Surrogate-model predictions

surrogate HSE gives the (F_C + N_Si) complex in 4H-SiC in P63mc a binding energy of the complex (energy released on pairing) for neutral pair from neutral constituents of 3.47 eV.

estimated HSE gives the (As_O + Hf_Zr) complex in m-ZrO2 a binding energy of the complex (energy released on pairing) for EF at the CBM of 0.02 eV.

ML-estimated HSE predicts that Ti on Hf's site next to W on Hf's site in monoclinic HfO2 in P21/c has a binding energy of the complex (energy released on pairing) for (Ti_Hf–W_Hf)[-] formed from Ti_Hf[-] + W_Hf[0] of 0.04 eV.

ML-HSE gives the (Lu_Ga + Ta_Ga) complex in β-Ga2O3 a binding energy of the complex (energy released on pairing) for (Lu_Ga–Ta_Ga)[0] formed from Lu_Ga[0] + Ta_Ga[0] of 0.16 eV.

ML-estimated HSE gives the (Re_Ga + F_i) complex in InGaZnO4 in P2/m (ordered arrangement of the alloy atoms) a binding energy of the complex (energy released on pairing) for (Re_Ga–F_i)[3+] formed from Re_Ga[4+] + F_i[-] of 1.48 eV.

surrogate HSE predicts that the (S_P + N_i) complex in cubic InP in F-43m has a binding energy of the complex (energy released on pairing) for (S_P–N_i)[0] formed from S_P[+] + N_i[-] of 0.68 eV.

ML-estimated HSE predicts that the (Be_Si + Sn_Ge) complex in zinc-blende SiGe (ordered arrangement of the alloy atoms) has a binding energy of the complex (energy released on pairing) for neutral pair from neutral constituents of 0.03 eV.

ML-estimated HSE predicts that the (As_Si + Fe_i) complex in diamond cubic Si has a binding energy of the complex (energy released on pairing) for neutral pair from neutral constituents of 0.09 eV.

ML-predicted HSE predicts that the (Fe_Si + H_i) complex in quartz (SiO2) in P3221 has a binding energy of the complex (energy released on pairing) for EF at midgap of 1.74 eV.

ML-estimated HSE gives the (Br_O + V_O) complex in hexagonal GeO2 a binding energy of the complex (energy released on pairing) for (Br_O–V_O)[+] formed from Br_O[+] + V_O[0] of 0.58 eV.

ML-predicted HSE predicts that the (In_Hf + Na_Zr) complex in HfZrO4 in Pc (ordered arrangement of the alloy atoms) has a binding energy of the complex (energy released on pairing) for (In_Hf–Na_Zr)[0] formed from In_Hf[-] + Na_Zr[+] of 0.83 eV.

surrogate HSE predicts that the (Cu_i + Fe_i) complex in wurtzite GaN in P63mc has a binding energy of the complex (energy released on pairing) for (Cu_i–Fe_i)[3+] formed from Cu_i[+] + Fe_i[2+] of -0.43 eV.

ML-estimated HSE predicts that the (Ge_Al + Sn_Al) complex in wurtzite AlN in P63mc has a binding energy of the complex (energy released on pairing) for neutral pair from neutral constituents of 1.58 eV.

ML-estimated HSE gives Ba replacing B next to vanadium in an interstitial position in c-BN a binding energy of the complex (energy released on pairing) for (Ba_B–vanadium_i)[+] formed from Ba_B[-] + vanadium_i[2+] of 2.77 eV.

ML-predicted HSE predicts that Li on In's site next to Si on In's site in bixbyite In2O3 in Ia-3 has a binding energy of the complex (energy released on pairing) for Fermi level at the host's own trapped hole's level of 0.84 eV.

ML-estimated HSE gives the (Li_Al + Mo_Al) complex in sapphire (Al2O3) a binding energy of the complex (energy released on pairing) for (Li_Al–Mo_Al)[0] formed from Li_Al[2-] + Mo_Al[2+] of 2.06 eV.